Machine-learning estimates, not calculations

With surrogate r²SCAN+rVV10, we obtain for Cu3Au(100) on top of SrTiO3(110) (remark: this method failed a lab check: work of separation) a work of separation of 1.15 J/m².

With surrogate r²SCAN+rVV10, we obtain for Im-3m Na(100) on P-31m Ta2N(11-2-1) a work of separation of 1.11 J/m².

With surrogate r²SCAN+rVV10, we obtain for CuAu(101) on a BaO-terminated BaZrO3(001) (cubic perovskite type) substrate (remark: this method failed a lab check: a work of adhesion's change between two substrates) a work of separation of 0.78 J/m².

Calculations on Pm-3m TiTc(111) on P42/mnm IrO2(110) with surrogate r²SCAN+rVV10 yield a work of separation of 4.79 J/m².

With surrogate r²SCAN+rVV10, we obtain for Zr(0001) on a ZrO2(101) (tetragonal zirconia structure) substrate (remark: this method failed a lab check: a work of adhesion's change between two substrates) a work of separation of 2.23 J/m².

With surrogate r²SCAN+rVV10, we obtain for Zn(0001) on TiSi2(010) (C49 structure) (remark: this method has passed no lab check, and failed one on pairs that react) a work of separation of 1.68 J/m².

Calculations on HoRh(110) on top of MgAg(100) with surrogate r²SCAN+rVV10 yield a work of separation of 2.13 J/m².

With surrogate r²SCAN+rVV10, we obtain for Fm-3m Rh(111) on P63/mmc Cd(10-10) a work of separation of 2.94 J/m².

Calculations on LaPt2(100) on top of Al(100) with surrogate r²SCAN+rVV10 yield a work of separation of 3.24 J/m².

Calculations on RbLaO2(10-14) on top of HfGeTe4(010) with surrogate r²SCAN+rVV10 yield a work of separation of 0.36 J/m².

With surrogate r²SCAN+rVV10, we obtain for ZrRu(100) on top of SrMg2Sb2(10-11) (remark: this method failed a lab check: work of separation) a work of separation of 2.11 J/m².

Calculations on Pmmn TaNi3(010) on Pnma TiSi(210) with surrogate r²SCAN+rVV10 yield a work of separation of 4.29 J/m².

Calculations on P6/mmm TaB2(10-11) on P6/mmm YCu5(11-21) with surrogate r²SCAN+rVV10 yield a work of separation of 3.22 J/m².

Calculations on fcc Co(100) on top of TeO2(100) with surrogate r²SCAN+rVV10 (remark: this method failed a lab check: work of separation) yield a work of separation of 1.14 J/m².

With surrogate r²SCAN+rVV10, we obtain for SrHg(100) on top of Os(0001) a work of separation of 2.52 J/m².

With surrogate r²SCAN+rVV10, we obtain for TaO2(110) on top of Ni2Si(100) a work of separation of 1.87 J/m².

Calculations on Pt(100) on top of Ge2Sb2Te5(0001) with surrogate r²SCAN+rVV10 (remark: this method failed a lab check: work of separation) yield a work of separation of 1.92 J/m².

Calculations on Nb(110) on top of KBr(100) with surrogate r²SCAN+rVV10 (remark: this method failed a lab check: work of separation) yield a work of separation of 0.4 J/m².

Calculations on TiSe2(0001) on top of IrSi(101) with surrogate r²SCAN+rVV10 yield a work of separation of 0.78 J/m².

Calculations on Nd(0001) on top of Tm(0001) with surrogate r²SCAN+rVV10 yield a work of separation of 2.17 J/m².

Calculations on Cd(10-10) on top of cubic ZrO2(111) with surrogate r²SCAN+rVV10 (remark: this method failed a lab check: work of separation) yield a work of separation of 0.54 J/m².

Calculations on Immm CsS(101) on R-3m SnSb2Te4(0001) with surrogate r²SCAN+rVV10 yield a work of separation of 0.23 J/m².

Calculations on Fm-3m Rh(111) on Fd-3m YPt2(100) with surrogate r²SCAN+rVV10 yield a work of separation of 3.65 J/m².

With surrogate r²SCAN+rVV10, we obtain for Ir(110) on top of TaRu(110) a work of separation of 6.08 J/m².

With surrogate r²SCAN+rVV10, we obtain for LaSe(100) on top of YN(100) (remark: this method failed a lab check: work of separation) a work of separation of 0.83 J/m².

With surrogate r²SCAN+rVV10, we obtain for Ba2BiSbO6(01-12) on top of RbF(100) a work of separation of 0.55 J/m².

Calculations on VN(100) on top of RbBr(100) with surrogate r²SCAN+rVV10 (remark: this method failed a lab check: work of separation) yield a work of separation of 0.36 J/m².

With surrogate r²SCAN+rVV10, we obtain for Immm Nb3B4(001) on P63/mmc Sm(0001) a work of separation of 3.24 J/m².

With surrogate r²SCAN+rVV10, we obtain for Ti3Se4(10-10) on top of Nb5Si3(101) a work of separation of 2.18 J/m².

Calculations on FeRh(110) on top of B6P(10-11) with surrogate r²SCAN+rVV10 (remark: this method failed a lab check: work of separation) yield a work of separation of 4.38 J/m².

With surrogate r²SCAN+rVV10, we obtain for CdCl2(0001) on top of RbHoS2(0001) a work of separation of 0.17 J/m².

With surrogate r²SCAN+rVV10, we obtain for V2GaC(0001) on top of HoHg(110) a work of separation of 3.18 J/m².